Estimates for ideal, clean interfaces

estimated r2SCAN+rVV10 gives an orthorhombic Hf3AlN(001)/hexagonal titanium diboride (10-11) stack a work of separation of 3.69 J/m².
estimated r2SCAN+rVV10 gives Fd-3m HfW2(110) on P63/mmc Ti2GaN(0001) a work of separation of 4.58 J/m².
estimated r2SCAN+rVV10 predicts that a rhombohedral RbTbS2(10-14)/hexagonal SrAgP(10-10) stack has a work of separation of 0.7 J/m².
estimated r2SCAN+rVV10 predicts that P63/mmc Ta2AlC(0001) on Fd-3m HfW2(111) has a work of separation of 6.74 J/m².
estimated r2SCAN+rVV10 predicts that Fm-3m Ir(111) on P-3m1 La2O3(0001) (remark: this method failed a lab check: work of separation) has a work of separation of 1.41 J/m².
estimated r2SCAN+rVV10 gives a tetragonal niobium phosphide (101)/cubic titanium nitride (100) stack a work of separation of 1.4 J/m².
estimated r2SCAN+rVV10 gives palladium(001)/titanium disilicide (010) (C49 structure) (remark: this method has passed no lab check, and failed one on pairs that react) a work of separation of 4.52 J/m².
estimated r2SCAN+rVV10 predicts that P63/m Nb3Se4(10-10) on Fm-3m LaSb(100) has a work of separation of 1.02 J/m².
estimated r2SCAN+rVV10 predicts that a monoclinic Hf2Te(001)/rhombohedral rubidium iodate (11-20) stack (remark: this method failed a lab check: work of separation) has a work of separation of 1.76 J/m².
estimated r2SCAN+rVV10 gives an ε-Ni3N(0001)/cubic ruthenium disulfide (100) stack (remark: this method failed a lab check: work of separation) a work of separation of 2.67 J/m².
estimated r2SCAN+rVV10 gives Co(0001) on ReO3(110) (rhenium trioxide structure) (remark: this method has passed no lab check, and failed one on pairs that react) a work of separation of 1.49 J/m².
estimated r2SCAN+rVV10 gives I41md NbP(101) on Pnnm OsSb2(010) (remark: this method failed a lab check: work of separation) a work of separation of 2.87 J/m².
estimated r2SCAN+rVV10 gives a monoclinic lithium orthotantalate (001)/orthorhombic Pb2OClF(010) stack a work of separation of 0.42 J/m².
estimated r2SCAN+rVV10 gives a cubic ScPt3(111)/tetragonal TiGa3(101) stack a work of separation of 3.67 J/m².
estimated r2SCAN+rVV10 gives a cubic TiRu(110)/chalcopyrite-type zinc tin antimonide (110) stack (remark: this method failed a lab check: work of separation) a work of separation of 2.52 J/m².
estimated r2SCAN+rVV10 gives a monoclinic Pt6Si5(001)/hexagonal technetium(0001) stack a work of separation of 4.41 J/m².
estimated r2SCAN+rVV10 predicts that a hexagonal strontium(10-11)/hexagonal PtSb(10-10) stack has a work of separation of 2.04 J/m².
estimated r2SCAN+rVV10 predicts that Pmmn Cu3Sn(100) on Fm-3m Co2FeAl(111) has a work of separation of 3.36 J/m².
estimated r2SCAN+rVV10 predicts that a tetragonal molybdenum dioxide (001)/titanium disilicide (010) [Cmcm] stack has a work of separation of 3.69 J/m².
estimated r2SCAN+rVV10 gives C2/m Pt3Si(11-1) on P6/mmm ZrB2(10-11) a work of separation of 3.7 J/m².
estimated r2SCAN+rVV10 predicts that a hexagonal niobium nitride (10-11)/cubic titanium nitride (100) stack has a work of separation of 2.48 J/m².
estimated r2SCAN+rVV10 gives chromium(110)/lithium chloride (110) (rock salt type) (remark: this method failed a lab check: a work of adhesion's change between two substrates) a work of separation of 0.75 J/m².
estimated r2SCAN+rVV10 predicts that R-3m Ca2PI(0001) on F-43m GaSb(110) has a work of separation of 0.18 J/m².
estimated r2SCAN+rVV10 gives Ag(001) on B-ended Ta2B(001) (CuAl2 structure) (remark: this method has passed no lab check, and failed one on pairs that react) a work of separation of 2.72 J/m².